At the ML-r²SCAN+rVV10 level, LiAlAs2 (space group Pca21) (temp. 300 K) shows an isochoric heat capacity of 1.87 MJ/(m³ K).
At the ML-r2SCAN level, SrSnIn2S6 (space group R-3) (at 300 K) shows an isochoric heat capacity of 1.51 MJ/(m³ K).